Machine-learning estimates, not calculations

With surrogate r²SCAN+rVV10, we obtain for Pm-3m BaSnO3(100) on P63/mmc Sc2O2S(0001) a work of separation of 1.6 J m⁻².
Calculations on P6/mmm NbAu2(10-11) on P63/mmc Tc(0001) with surrogate r²SCAN+rVV10 yield a work of separation of 4.2 J m⁻².
With surrogate r²SCAN+rVV10, we obtain for TlSbTe$_{2}$(0001) on SbI$_{3}$(0001) a work of separation of 0.2 J m⁻².
Calculations on Fd-3m TiW(100) [bcc (100)] on I4/mmm Pt2Si(100) with surrogate r²SCAN+rVV10 yield a work of separation of 4.2 J m⁻².
Calculations on Fm-3m Pt(111) on Fm-3m Ag(110) with surrogate r²SCAN+rVV10 yield a work of separation of 2.8 J m⁻².
With surrogate r²SCAN+rVV10, we obtain for ScPt(111) on CoSn(10-10) a work of separation of 3 J m⁻².
With surrogate r²SCAN+rVV10, we obtain for Pm-3m CoAl(110) on Pnma CaTiO3(010) (remark: this method failed a lab check: work of separation) a work of separation of 1.6 J m⁻².
With surrogate r²SCAN+rVV10, we obtain for LiPb(01-12) on ThS$_{2}$(011) (remark: this method failed a lab check: work of separation) a work of separation of 0.7 J m⁻².
With surrogate r²SCAN+rVV10, we obtain for Mo$_{2}$GaC(0001) on SmSF(001) (remark: this method failed a lab check: work of separation) a work of separation of 2.4 J m⁻².
Calculations on Ta$_{5}$Si$_{3}$(211) on RbBr(100) with surrogate r²SCAN+rVV10 (remark: this method failed a lab check: work of separation) yield a work of separation of 0.5 J m⁻².
With surrogate r²SCAN+rVV10, we obtain for La(111) bonded to TaSi$_{2}$(10−11) (remark: this method has passed no lab check, and failed one on pairs that react) a work of separation of 2.8 J m⁻².
With surrogate r²SCAN+rVV10, we obtain for I4/mcm Mo5Si3(101) on I4/mmm TiAl3(112) a work of separation of 3.8 J m⁻².
Calculations on Pm-3m PrHg(111) on Fm-3m PbTe(110) with surrogate r²SCAN+rVV10 (remark: this method failed a lab check: work of separation) yield a work of separation of 1.5 J m⁻².
With surrogate r²SCAN+rVV10, we obtain for BaMg$_{2}$Bi$_{2}$(0001) on CaCO$_{3}$(10-14) a work of separation of 1 J m⁻².
With surrogate r²SCAN+rVV10, we obtain for YMg(100) on NbRu(110) a work of separation of 3 J m⁻².
Calculations on Im-3m K(110) on Fm-3m PbS(110) with surrogate r²SCAN+rVV10 (remark: this method failed a lab check: work of separation) yield a work of separation of 0.8 J m⁻².